At the ML-r2SCAN meta-GGA level, Nb2Se on c-BN(001) shows an energy per unit interface area of 3.7 J m⁻².
According to ML-r2SCAN meta-GGA, Y2(SO4)3 [Pbcn] (remark: without LO-TO splitting) has an ω_max(Γ) of 1289 cm-1.
According to ML-r2SCAN meta-GGA, ZrPtF6 [P2_1/c] (remark: without LO-TO splitting) has an ω_max(Γ) of 649 cm-1.
According to ML-r2SCAN meta-GGA, a (021)-oriented surface of YSc15Ge32 [Cm] has an E_surf of 1.0 J m⁻².
According to ML-r2SCAN meta-GGA, Co6Mg11CaSe6S12 [P1] has an electronic part of the relative permittivity at the r²SCAN level of 5.9.
At the ML-r2SCAN meta-GGA level, Hf in Au at 550 K shows a ΔG_seg (bulk → GB) of -0.2 eV.
At the ML-r2SCAN+rVV10 level, amorphous Ta54Fe46 oxide (remark: a learned potential made the glass) shows a formation energy of -2.7 eV atom⁻¹.
At the ML model of the study of a defect (r2SCAN, against HSE06's band edges) level, interstitial hydrogen (H_{i}) in NaNdO2 [I4_1/amd] (remark: further charges may be stable) shows a defect formation enthalpy at mid-gap E_F under the growth conditions most favourable to the defect of 0.9 eV.
At the ML-r2SCAN+rVV10 level, an indium(101) contact to ML palladium diselenide shows an unrelaxed work of adhesion of 0.6 J m⁻².
At the ML-r2SCAN+rVV10 level, amorphous Ga–Si–O (34.8 at.% Ga, 4.3 at.% Si and 60.9 at.% O) (remark: a learned potential made the glass) shows a Young's modulus of 108 GPa.
According to ML-r2SCAN+rVV10 with HSE06 band edges, monolayer phosphorene on In(001) (remark: this method failed a lab check) has a barrier height Φ_Bn of 0.3 eV.
According to ML-HSE06 on a learned potential's paths, V_{O} migration in Nb2SiO7 [P2_1] (ion charge: -2, path: the easiest) has a migration barrier of 0.9 eV.